Machine-learning estimates, not calculations

When the molybdenum(100)/AlGaAs₂(112) [zincblende (110)] interface is calculated with ML-estimated r2SCAN+rVV10 (remark: this method failed a lab check: work of separation), the work of separation is 3.26 J m⁻². We ran ML-estimated r2SCAN+rVV10 on the titanium(0001)/Mo₃Al₂C(100) interface and found that its work of separation is 5.28 J m⁻². When the lutetium(0001)/potassium(111) interface is calculated with ML-estimated r2SCAN+rVV10, the work of separation is 0.76 J m⁻². When the germanium(110)/hafnium trisulfide (001) interface is calculated with ML-estimated r2SCAN+rVV10, the work of separation is 0.47 J m⁻². When the actinium dihydride (111)/Ir₄Si₅(100) interface is calculated with ML-estimated r2SCAN+rVV10, the work of separation is 1.95 J m⁻². When titanium(0001) deposited on Ti-ended titanium diboride (0001) is calculated with ML-estimated r2SCAN+rVV10 (remark: this method has passed no lab check, and failed one on pairs that react), the work of separation is 4.49 J m⁻². We ran ML-estimated r2SCAN+rVV10 on nickel(111) deposited on vanadium carbide (001) (remark: this method has passed no lab check, and failed one on pairs that react) and found that its work of separation is 3.45 J m⁻². When the Ta₅B₆(010)/hafnium germanate (112) interface is calculated with ML-estimated r2SCAN+rVV10 (remark: this method failed a lab check: work of separation), the work of separation is 2.26 J m⁻². When the tantalum digermanide (0001)/potassium arsenide (0001) interface is calculated with ML-estimated r2SCAN+rVV10 (remark: this method failed a lab check: work of separation), the work of separation is 0.73 J m⁻². We ran ML-estimated r2SCAN+rVV10 on the vanadium nitride (100)/AgScO₂(112̄0) interface (remark: this method failed a lab check: work of separation) and found that its work of separation is 1.22 J m⁻². We ran ML-estimated r2SCAN+rVV10 on gold(001) deposited on Sn-ended zirconium tin carbide (0001) (remark: this method has passed no lab check, and failed one on pairs that react) and found that its work of separation is 2.35 J m⁻². When nickel monoaluminide (110) deposited on brookite-type titanium dioxide (001) is calculated with ML-estimated r2SCAN+rVV10 (remark: this method failed a lab check: a work of adhesion's change between two substrates), the work of separation is 1.29 J m⁻².